Formula & Functional & Remark & Result \\
\hline
β-In$_{0.5}$Al$_{0.5}$GaO$_{3}$/β-Ga$_{1.25}$Al$_{0.75}$O$_{3}$ interface, pseudomorphic on β-Al$_{0.25}$In$_{0.25}$Ga$_{1.5}$O$_{3}$(010) & an ML model of a dielectric-dependent hybrid + spin-orbit coupling & this method failed a lab check & ΔE$_{v}$ (β-Al$_{0.5}$In$_{0.5}$GaO$_{3}$ relative to β-Al$_{0.75}$Ga$_{1.25}$O$_{3}$) 0.16 eV \\
β-Al$_{0.75}$In$_{0.5}$Ga$_{0.75}$O$_{3}$/β-AlGaO$_{3}$ interface, pseudomorphic on β-AlGaO$_{3}$(010) & an ML model of a dielectric-dependent hybrid + spin-orbit coupling & this method failed a lab check & ΔE$_{v}$ (β-Al$_{0.75}$In$_{0.5}$Ga$_{0.75}$O$_{3}$ relative to β-AlGaO$_{3}$) 0.14 eV \\
LaInO$_{3}$/Na$_{0.5}$K$_{0.5}$SbO$_{3}$ interface, pseudomorphic on PrScO$_{3}$(001) & an ML model of a dielectric-dependent hybrid + spin-orbit coupling & this method failed a lab check & ΔE$_{v}$ (LaInO$_{3}$ relative to K$_{0.5}$Na$_{0.5}$SbO$_{3}$) 0.57 eV \\
β-Ga$_{1.25}$Al$_{0.75}$O$_{3}$/β-AlGa$_{0.5}$In$_{0.5}$O$_{3}$ interface, pseudomorphic on β-Ga$_{2}$O$_{3}$(−201) & an ML model of a dielectric-dependent hybrid + spin-orbit coupling & this method failed a lab check & ΔE$_{v}$ (β-Al$_{0.75}$Ga$_{1.25}$O$_{3}$ relative to β-AlIn$_{0.5}$Ga$_{0.5}$O$_{3}$) -0.35 eV \\
β-AlGa$_{0.5}$In$_{0.5}$O$_{3}$/β-Al$_{1.25}$In$_{0.5}$Ga$_{0.25}$O$_{3}$ interface, pseudomorphic on β-Ga$_{2}$O$_{3}$(−201) & an ML model of a dielectric-dependent hybrid + spin-orbit coupling & this method failed a lab check & ΔE$_{v}$ (β-AlIn$_{0.5}$Ga$_{0.5}$O$_{3}$ relative to β-Al$_{1.25}$In$_{0.5}$Ga$_{0.25}$O$_{3}$) 0.13 eV \\
PbHfO$_{3}$/Pb$_{0.5}$Ba$_{0.5}$TiO$_{3}$ interface, pseudomorphic on SrTiO$_{3}$(001) & an ML model of a dielectric-dependent hybrid + spin-orbit coupling & this method failed a lab check & ΔE$_{v}$ (PbHfO$_{3}$ relative to Ba$_{0.5}$Pb$_{0.5}$TiO$_{3}$) -0.08 eV \\
BaSn0.25Ti0.75O3/K0.5Na0.5TaO3 on SrTiO3(001) & an ML model of a dielectric-dependent hybrid + spin-orbit coupling & this method failed a lab check & ΔE$_{v}$ (BaSn$_{0.25}$Ti$_{0.75}$O$_{3}$ relative to K$_{0.5}$Na$_{0.5}$TaO$_{3}$) 0.26 eV \\
LaGaO$_{3}$/CaGe$_{0.5}$Sn$_{0.5}$O$_{3}$ interface, pseudomorphic on SrTiO$_{3}$(001) & an ML model of a dielectric-dependent hybrid + spin-orbit coupling & this method failed a lab check & ΔE$_{v}$ (LaGaO$_{3}$ relative to CaSn$_{0.5}$Ge$_{0.5}$O$_{3}$) 0.48 eV \\
β-Al$_{0.25}$In$_{0.5}$Ga$_{1.25}$O$_{3}$/β-AlGaO$_{3}$ interface, pseudomorphic on β-Ga$_{2}$O$_{3}$(−201) & an ML model of a dielectric-dependent hybrid + spin-orbit coupling & this method failed a lab check & ΔE$_{v}$ (β-Al$_{0.25}$In$_{0.5}$Ga$_{1.25}$O$_{3}$ relative to β-AlGaO$_{3}$) 0.55 eV \\
β-Al0.75Ga1.25O3/β-AlIn0.5Ga0.5O3 on β-Al0.75Ga1.25O3(−201) & an ML model of a dielectric-dependent hybrid + spin-orbit coupling & this method failed a lab check & ΔE$_{v}$ (β-Al$_{0.75}$Ga$_{1.25}$O$_{3}$ relative to β-AlIn$_{0.5}$Ga$_{0.5}$O$_{3}$) -0.43 eV \\
PbHfO$_{3}$/Ba$_{0.5}$Pb$_{0.5}$Sn$_{0.5}$Ti$_{0.5}$O$_{3}$ interface, pseudomorphic on Sr$_{0.5}$Pb$_{0.5}$Zr$_{0.5}$Sn$_{0.5}$O$_{3}$(001) & an ML model of a dielectric-dependent hybrid + spin-orbit coupling & this method failed a lab check & ΔE$_{v}$ (PbHfO$_{3}$ relative to Ba$_{0.5}$Pb$_{0.5}$Sn$_{0.5}$Ti$_{0.5}$O$_{3}$) 0.51 eV \\
β-Al$_{0.25}$In$_{0.5}$Ga$_{1.25}$O$_{3}$/β-AlGa$_{0.5}$In$_{0.5}$O$_{3}$ interface, pseudomorphic on β-Ga$_{2}$O$_{3}$(−201) & an ML model of a dielectric-dependent hybrid + spin-orbit coupling & this method failed a lab check & ΔE$_{v}$ (β-Al$_{0.25}$In$_{0.5}$Ga$_{1.25}$O$_{3}$ relative to β-AlIn$_{0.5}$Ga$_{0.5}$O$_{3}$) 0.15 eV \\
Sr0.5Pb0.5ZrO3/YGa0.5In0.5O3 on Sr0.5Ca0.5Zr0.75Ti0.25O3(001) & an ML model of a dielectric-dependent hybrid + spin-orbit coupling & this method failed a lab check & ΔE$_{v}$ (Sr$_{0.5}$Pb$_{0.5}$ZrO$_{3}$ relative to YGa$_{0.5}$In$_{0.5}$O$_{3}$) 0.96 eV \\
K0.5Na0.5Ta0.5Sb0.5O3/KTa0.5Nb0.5O3 on LSAT(001) & an ML model of a dielectric-dependent hybrid + spin-orbit coupling & this method failed a lab check & ΔE$_{v}$ (K$_{0.5}$Na$_{0.5}$Ta$_{0.5}$Sb$_{0.5}$O$_{3}$ relative to KTa$_{0.5}$Nb$_{0.5}$O$_{3}$) -0.54 eV \\
LaScO3/LaAl0.5Y0.5O3 on Ca0.5Pb0.5SnO3(001) & an ML model of a dielectric-dependent hybrid + spin-orbit coupling & this method failed a lab check & ΔE$_{v}$ (LaScO$_{3}$ relative to LaAl$_{0.5}$Y$_{0.5}$O$_{3}$) 0.01 eV \\
β-Ga$_{1.75}$Al$_{0.25}$O$_{3}$/β-Al$_{0.75}$In$_{0.5}$Ga$_{0.75}$O$_{3}$ interface, pseudomorphic on β-In$_{0.25}$Ga$_{1.75}$O$_{3}$(010) & an ML model of a dielectric-dependent hybrid + spin-orbit coupling & this method failed a lab check & ΔE$_{v}$ (β-Al$_{0.25}$Ga$_{1.75}$O$_{3}$ relative to β-Al$_{0.75}$In$_{0.5}$Ga$_{0.75}$O$_{3}$) 0.03 eV \\
β-AlGa$_{0.75}$In$_{0.25}$O$_{3}$/β-AlGa$_{0.5}$In$_{0.5}$O$_{3}$ interface, pseudomorphic on β-Al$_{1.25}$Ga$_{0.75}$O$_{3}$(001) & an ML model of a dielectric-dependent hybrid + spin-orbit coupling & this method failed a lab check & ΔE$_{v}$ (β-AlIn$_{0.25}$Ga$_{0.75}$O$_{3}$ relative to β-AlIn$_{0.5}$Ga$_{0.5}$O$_{3}$) -0.23 eV \\
β-Ga$_{0.5}$Al$_{1.5}$O$_{3}$/β-Ga$_{1.25}$Al$_{0.75}$O$_{3}$ interface, pseudomorphic on β-In$_{0.25}$Ga$_{1.75}$O$_{3}$(−201) & an ML model of a dielectric-dependent hybrid + spin-orbit coupling & this method failed a lab check & ΔE$_{v}$ (β-Al$_{1.5}$Ga$_{0.5}$O$_{3}$ relative to β-Al$_{0.75}$Ga$_{1.25}$O$_{3}$) -0.24 eV \\
SrSnO$_{3}$/LaScO$_{3}$ interface, pseudomorphic on NdScO$_{3}$(001) & an ML model of a dielectric-dependent hybrid + spin-orbit coupling & this method failed a lab check & ΔE$_{v}$ (SrSnO$_{3}$ relative to LaScO$_{3}$) -0.70 eV \\
β-Ga$_{1.75}$In$_{0.25}$O$_{3}$/β-AlGaO$_{3}$ interface, pseudomorphic on β-Al$_{0.25}$Ga$_{1.75}$O$_{3}$(001) & an ML model of a dielectric-dependent hybrid + spin-orbit coupling & this method failed a lab check & ΔE$_{v}$ (β-In$_{0.25}$Ga$_{1.75}$O$_{3}$ relative to β-AlGaO$_{3}$) 0.13 eV \\
β-Al$_{1.5}$In$_{0.25}$Ga$_{0.25}$O$_{3}$/β-AlGa$_{0.75}$In$_{0.25}$O$_{3}$ interface, pseudomorphic on β-Al$_{0.25}$Ga$_{1.75}$O$_{3}$(010) & an ML model of a dielectric-dependent hybrid + spin-orbit coupling & this method failed a lab check & ΔE$_{v}$ (β-Al$_{1.5}$In$_{0.25}$Ga$_{0.25}$O$_{3}$ relative to β-AlIn$_{0.25}$Ga$_{0.75}$O$_{3}$) -0.11 eV \\
β-Al$_{0.75}$In$_{0.5}$Ga$_{0.75}$O$_{3}$/β-Ga$_{1.25}$Al$_{0.75}$O$_{3}$ interface, pseudomorphic on β-Al$_{1.25}$Ga$_{0.75}$O$_{3}$(001) & an ML model of a dielectric-dependent hybrid + spin-orbit coupling & this method failed a lab check & ΔE$_{v}$ (β-Al$_{0.75}$In$_{0.5}$Ga$_{0.75}$O$_{3}$ relative to β-Al$_{0.75}$Ga$_{1.25}$O$_{3}$) 0.28 eV \\
SrZrO$_{3}$/La$_{0.5}$Bi$_{0.5}$Sc$_{0.5}$Lu$_{0.5}$O$_{3}$ interface, pseudomorphic on SrZrO$_{3}$(001) & an ML model of a dielectric-dependent hybrid + spin-orbit coupling & this method failed a lab check & ΔE$_{v}$ (SrZrO$_{3}$ relative to La$_{0.5}$Bi$_{0.5}$Sc$_{0.5}$Lu$_{0.5}$O$_{3}$) -1.17 eV \\
Ag$_{0.5}$Na$_{0.5}$SbO$_{3}$/LaLu$_{0.5}$Al$_{0.5}$O$_{3}$ interface, pseudomorphic on LaAlO$_{3}$(001) & an ML model of a dielectric-dependent hybrid + spin-orbit coupling & this method failed a lab check & ΔE$_{v}$ (Na$_{0.5}$Ag$_{0.5}$SbO$_{3}$ relative to LaAl$_{0.5}$Lu$_{0.5}$O$_{3}$) 0.29 eV \\